Formula	Symmetry	Theory	Integrated intensity of the strongest infrared absorption band [km/mol]
Ga2LiNaSe4	#82	ML-r2SCAN+rVV10 and r2SCAN	475
TlScS3	#11	ML-r2SCAN+rVV10 and r2SCAN	731